Estimated by a model fitted to DFT

Pm-3m AuZn (110) on a Fd-3m La<sub>2</sub>Zr<sub>2</sub>O<sub>7</sub> (110) substrate by ML-r2SCAN+rVV10 (remark: this method failed a lab check: work of separation) => work of separation 0.8 J/m²
Pnma TiSi (110) on a Pnma Ca<sub>2</sub>Si (001) substrate by ML-r2SCAN+rVV10 (remark: this method failed a lab check: work of separation) => work of separation 1.9 J/m²
Fddd TiSi2(010) on P-3m1 Ta2C(0001) by ML-r2SCAN+rVV10 => work of separation 4.4 J/m²
P6<sub>3</sub>/mmc ZrNi<sub>3</sub> (10-10) on a P6<sub>3</sub>/mmc Dy (0001) substrate by ML-r2SCAN+rVV10 => work of separation 3.7 J/m²
F-43m GaSb (100) on an Ibam SiSe<sub>2</sub> (010) substrate by ML-r2SCAN+rVV10 => work of separation 0.4 J/m²
P6<sub>4</sub>22 TaSi<sub>2</sub> (0001) on a Pm-3m LaPb<sub>3</sub> (111) substrate by ML-r2SCAN+rVV10 => work of separation 1.9 J/m²
Pm-3m NdHg (111) on a P-6m2 LiPd (0001) substrate by ML-r2SCAN+rVV10 => work of separation 2.6 J/m²
Fm-3m Co<sub>2</sub>MnSn (110) on an I4/mcm Mo<sub>5</sub>Ge<sub>3</sub> (110) substrate by ML-r2SCAN+rVV10 => work of separation 3.7 J/m²
P-6m2 MoC (10-10) on a Fd-3m Fe<sub>3</sub>O<sub>4</sub> (100) substrate by ML-r2SCAN+rVV10 => work of separation 3.6 J/m²
Fm-3m Al (111) on a Pa-3 PdAs<sub>2</sub> (111) substrate by ML-r2SCAN+rVV10 => work of separation 2.2 J/m²
Pm-3m TiRu(110) on Fd-3m TiW(111) [bcc (111)] by ML-r2SCAN+rVV10 => work of separation 4.3 J/m²
I-42m Cu<sub>2</sub>ZnSiTe<sub>4</sub> (110) on a P2<sub>1</sub>/c Pb<sub>2</sub>O<sub>3</sub> (10-1) substrate by ML-r2SCAN+rVV10 => work of separation 0.7 J/m²
Cmcm Nb<sub>2</sub>B<sub>3</sub> (111) on a Pmmn TaNi<sub>3</sub> (010) substrate by ML-r2SCAN+rVV10 => work of separation 4.5 J/m²
P6<sub>3</sub>/mmc Be (0001) on a P6/mmm YCo<sub>5</sub> (0001) substrate by ML-r2SCAN+rVV10 => work of separation 4.2 J/m²
Ba (110) on a B-terminated Mo<sub>2</sub>B (001) (CuAl2 structure) substrate by ML-r2SCAN+rVV10 (remark: this method has passed no lab check, and failed one on pairs that react) => work of separation 2.2 J/m²
I-4 Zr<sub>3</sub>Te (110) on a Pm-3m TmAu (110) substrate by ML-r2SCAN+rVV10 => work of separation 2.8 J/m²
I4/mmm OsAl2(110) on F-43m GaAs(110) by ML-r2SCAN+rVV10 => work of separation 1.7 J/m²
P63/mmc Ta4AlC3(0001) on Imma MgB7(001) by ML-r2SCAN+rVV10 (remark: this method failed a lab check: work of separation) => work of separation 3.9 J/m²
Fd-3m MgCu<sub>2</sub> (100) on a P6<sub>3</sub>/mmc C (0001) substrate by ML-r2SCAN+rVV10 => work of separation 0.6 J/m²